Machine-learning estimates for possibly hypothetical materials (not calculations)

Calculations on Bi2Cr2B2O9 in R-3m with ML-r²SCAN yield a negative ratio of transverse to axial strain of 0.292. With ML-r2SCAN+U+rVV10 shifted to the HSE06 gap, we obtain for MnRb2I2Br4 in I4/mmm an ideal solar cell efficiency for a 0.5 μm thick absorber with direct absorption only of 20.0 %. With ML-r2SCAN shifted to the HSE06 gap, we obtain for Au2HfTe3 (gold hafnium telluride) in P42/nmc an α at 589 nm (direct transitions only) of 19.6 per μm. Calculations on Hf6RhSe2 (hafnium rhodium selenide) in P-62m with ML-r²SCAN yield a real permittivity ε′ at 633 nm of -1.6.